Estimates for ideal, clean interfaces

Task: estimate the surrogate r²SCAN+rVV10 result for the Pm-3m ZrRu(111)/I4/mmm MoSi2(001) interface.
Answer: ideal work of separation 4.71 J/m2

Q: What does surrogate r²SCAN+rVV10 give for the R-3m CuGaO2(01-12)/P4mm BaTiO3(100) interface?
A: The ideal work of separation is 0.87 J/m2.